Note: every value here is a machine-learned estimate of the named method's result; none was calculated or measured. Some random noise has been added.

Within surrogate HSE06, the E_bind (neutral defects, energy cost of separating the pair) for Ni on La's site next to Te on O's site in hexagonal La2O3 (P-3m1) comes to 2.0 eV.
If surrogate HSE06 is used for an Au–Pt defect pair (Au_i–Pt_i) in gallium antimonide (GaSb), the resulting pairing energy (neutral pair from neutral constituents, energy cost of separating the pair) is 0.89 eV.
The short answer is that the surrogate HSE06 defect binding energy (pair and separate parts all uncharged, positive means bound) for ML molybdenum ditelluride containing an extra Ta atom on the monolayer and a single Si atom replacing Mo as nearest neighbours is 2.9 eV.
With exchange and correlation described by surrogate HSE06, the binding energy (neutral pair from neutral constituents, > 0 is attractive) for S on O's site next to interstitial F in β-Ga2O3 (C2/m) is 0.0 eV.
When a bromine-for-sulfur substitution adjacent to a barium-for-tungsten substitution (Br_S–Ba_W) in 2H-WS2 is treated with surrogate HSE06, the binding energy (neutral pair from neutral constituents, positive means attraction) is 1.67 eV.
For an Au_i-B_i pair in monoclinic ZrO2, the surrogate HSE06 binding energy (positive if they attract) (between neutral defects) is about 2.2 eV.
When Br on N's site next to interstitial H in wurtzite GaN (P63mc) is treated with surrogate HSE06, the association energy for neutral defects (positive if bound) is 0.8 eV.
If you need the E_bind (neutral defects, energy released on pairing) for the complex formed by a substitutional Mo impurity at the Sc site and a substitutional As impurity at the Sc site in cubic scandium sesquioxide (Ia-3, cubic), surrogate HSE06 gives about 1.3 eV.
The surrogate HSE06 functional places the binding energy for neutral pair from neutral constituents (> 0 is attractive) for a Sb–Bi defect pair (Sb_Zn–Bi_Zn) in wurtzite ZnO at 0.38 eV.
Result for ML molybdenum diselenide containing a single Au atom replacing Mo and Bi occupying one Se site as nearest neighbours, surrogate HSE06 level, neutral-pair binding energy: 1.3 eV.
The surrogate HSE06 value of the binding energy (positive if they attract) (between neutral defects) for a defect pair of substitutional Fe on the Y site and the Co interstitial in cubic Y2O3 is 2.79 eV.
The entry for Pd on Sc's site next to Te on O's site in cubic Sc2O3 (Ia-3) records the surrogate HSE06 binding energy (neutral pair from neutral constituents, > 0 is attractive) as 2.70 eV.
Estimated pair binding energy for neutral defects (> 0 is attractive) for the complex formed by a Zn dopant on a Ge site and an interstitial Hf atom in α-quartz germanium oxide (#152) (surrogate HSE06): about 7.1 eV.
